Approximate values: calculated results with some random noise added.

In the case of an interstitial sodium impurity at the film-substrate interface of Si0.5Ge0.5 on Si(111) (1.95 × 10¹⁴ atoms per square centimeter) (remark: the alloy is an ordered stand-in), the interface segregation energy E_seg with respect to bulk Si from approximate r2SCAN is about -0.26 eV.
What does approximate HSE06 give for the association energy (Fermi energy at the conduction band edge, positive means attraction) of an O–Al defect pair (O_{i}–Al_{Ga}) in InGaZnO4 (P2/m, alloy in an ordered configuration)? -0.50 eV.
The predicted band offset CBM(In0.25Ga0.75As0.5625Sb0.4375) − CBM(In0.625Al0.0625Ga0.3125As) for In0.625Al0.0625Ga0.3125As/In0.25Ga0.75As0.5625Sb0.4375, strained to InP (001), using approximate HSE06 with spin–orbit coupling, is 0.3 eV.
As for a vacancy–vacancy defect pair (Va_{O}–Va_{O}) in theta-Al2O3 (C2/m), the association energy (neutral defects, positive means attraction) with approximate HSE06 comes out at about 0.7 eV.
